Predictions of a model fitted to DFT (not calculations).

formula  theory  remark  conduction band discontinuity ΔEc (positive if higher in In0.1875Al0.8125N) [eV]
GaN/In0.1875Al0.8125N on ZnO(10−10)  ML-HSE06+SOC  this method failed a lab check  0.29